Surrogate-model predictions

We ran estimated HSE06 on an extra N atom between lattice sites next to In on the Hf sublattice in monoclinic HfO2 (remark: shallow levels aren't counted) and found that its E(+2/+1) − E_VBM is 1.36 eV. When one C atom in place of a host W atom with a single F interstitial as its nearest neighbour in 2H-WSe2 (P63/mmc) is calculated with ML-HSE06 (remark: shallow levels aren't counted), the thermodynamic charge transition level (-2/-3) from the valence band is 1.42 eV. We ran estimated HSE06 on Ag on C's site next to Hf on Si's site in 3C-SiC (remark: shallow levels aren't counted) and found that its transition level above valence band (+1/0) is 0.82 eV. We ran ML-predicted HSE06 on one N atom in an interstitial position paired with one Fe atom in place of a host Al atom at nearest-neighbour distance in wurtzite AlN (remark: shallow levels aren't counted) and found that its transition level for +2/+1 relative to the VBM is 0.51 eV. When Pt on Ge's site next to a vacancy of Ge in zinc-blende SiGe (F-43m) (an ordered alloy) is calculated with estimated HSE06 (remark: shallow levels aren't counted), the (0/-1) level measured from the valence band maximum is 0.38 eV. We ran estimated HSE06 on a complex of arsenic replacing an oxygen atom and a V_O vacancy in InGaZnO4 (P2/m) (an ordered alloy) (remark: shallow levels aren't counted) and found that its ε(+5/+3) referenced to the valence band edge is 0.68 eV. When the S_N-Fe_i complex in wurtzite GaN is calculated with ML-predicted HSE06 (remark: shallow levels aren't counted), the +2/+1 charge-state transition energy above the VBM is 1.95 eV. When N on the F sublattice with Mn at an interstitial site as its nearest neighbour in cubic CaF2 is calculated with ML-predicted HSE06 (remark: shallow levels aren't counted), the ε(+3/+2) referenced to the valence band edge is 2.12 eV. When the Ti_Ge substitutional defect with the F-on-Ge substitution as its nearest neighbour in diamond-cubic Ge (Fd-3m) is calculated with ML-estimated HSE06 (remark: shallow levels aren't counted), the 0/-1 ionization level above the VBM is 0.49 eV. We ran ML-HSE06 on Ti substituting for Ga beside Sn replacing a Ga atom in zinc-blende GaAs (F-43m) (remark: shallow levels aren't counted) and found that its ε(+2/+1) above the valence band maximum is 0.41 eV. When sulfur replacing a nitrogen atom paired with an extra, interstitial nitrogen atom in BN (F-43m) is calculated with estimated HSE06 (remark: shallow levels aren't counted), the transition level above valence band (+2/+1) is 0.38 eV. We ran ML-HSE06 on the Zr-on-Al substitution as a nearest neighbour of the F_i defect in θ-Al2O3 (remark: shallow levels aren't counted) and found that its transition level above valence band (0/-1) is 5.9 eV. When Sn substituting for Si with Au on the Si sublattice as its nearest neighbour in silicon is calculated with surrogate HSE06 (remark: shallow levels aren't counted), the energy of the 0/-1 transition above the valence band top is 0.67 eV. We ran surrogate HSE06 on the nearest-neighbour pair of the H_i defect and the La_Si substitutional defect in beta-Si3N4 (P63/m) (remark: shallow levels aren't counted) and found that its transition level above valence band (0/-2) is 4.23 eV. We ran estimated HSE06 on C at a site normally held by O paired with a single Cl interstitial at nearest-neighbour distance in bixbyite In2O3 (remark: shallow levels aren't counted) and found that its ε(+3/+1) − E_V is 2.27 eV. When the Cl_O-In_Sn pair in rutile SnO2 is calculated with estimated HSE06 (remark: shallow levels aren't counted), the (+1/0) level measured from the valence band maximum is 0.56 eV.